1. non-crystalline silicon barium boron aluminum oxynitride (Ba/(Si+Ba+B+Al) = 0.29, B/(Si+Ba+B+Al) = 0.09, Al/(Si+Ba+B+Al) = 0.07, N/(N+O) = 0.74): ML-r2SCAN+rVV10 (remark: a learned potential made the glass) mass density ρm 3.83 g/cm3
2. non-crystalline silicon lanthanum aluminum oxynitride (La/(Si+La+Al) = 0.28, Al/(Si+La+Al) = 0.06, N/(N+O) = 0.15): ML-r2SCAN+rVV10 (remark: a learned potential made the glass) mass density ρm 3.84 g/cm3
3. non-crystalline Ti0.64N0.36: ML-r2SCAN meta-GGA (remark: a learned potential made the glass) mass density ρm 4.75 g/cm3
4. amorphous Zr42Ti36Hf22 oxide: ML-r2SCAN+rVV10 (remark: a learned potential made the glass) mass density ρm 5.89 g/cm3
5. a-Si0.37W0.34Mo0.18Ni0.11: ML-r2SCAN meta-GGA (remark: a learned potential made the glass) mass density ρm 11.31 g/cm3
6. non-crystalline aluminum zirconium silicon oxynitride (Zr/(Al+Zr+Si) = 0.39, Si/(Al+Zr+Si) = 0.06, N/(N+O) = 0.6): ML-r2SCAN+rVV10 (remark: a learned potential made the glass) mass density ρm 4.26 g/cm3
7. amorphous Bi25Te75: ML-r2SCAN+rVV10 (remark: a learned potential made the glass) mass density ρm 6.24 g/cm3
8. amorphous Si14Ge14Se72: ML-r2SCAN+rVV10 (remark: a learned potential made the glass) mass density ρm 3.75 g/cm3